Surrogate-model predictions

Formula & Case & Theory & Remark & Ε(0/-1) − E_V [eV] \\
\hline
zinc-blende GaP & cadmium on the gallium site paired with strontium replacing a gallium atom & estimated HSE06 & shallow levels aren't counted & 0.35 \\